Estimates, from a fitted model

# ML-estimated average atomic volume [Å³]; ML-estimated enthalpy of formation [eV/atom]; ML-estimated bulk modulus K [gigapascals]
Yb₃Tl₄Te₂ is 29.1 -0.80 40.1
CsTbP₂H₄CO₇ is 13.19 -2.02 31.7
Ho₀.₆₁Ca₀.₃₉MnO₃ is 11.01 -2.87 173
DyNSi₂O₇ is 12.86 -2.69 88
Na₆H₅O₃NSeF₄ is 12.27 -1.69 27.2
Ge4CuSH8ClO is 14.50 -0.29 17.5
LiGa0.97Al0.03Se2 is 23.0 -1.06 42.6
monoclinic AgSmP₂H₄CO₇ (No. 14) is 11.44 -1.78 47.7
Cr₄Te₂C₁₁O₁₁ is 16.77 -0.83 24.5
K₂Pb₃V₂CO₁₁ is 16.00 -1.95 37.9
MnH₂Br₂O is 18.10 -1.16 19.3
Cs2FeCuC6N6 is 17.49 -0.08 40.5
ZrNiTlSe₇ is 24.5 -0.62 33.4
La₆Ti₂Se₇O₆ is 21.0 -2.85 71
cubic NaBe₄Al₄B₁₂O₂₈ (No. 215) is 7.95 -2.95 217
Rb₂ZrPt₃S₆ is 24.0 -1.04 32.1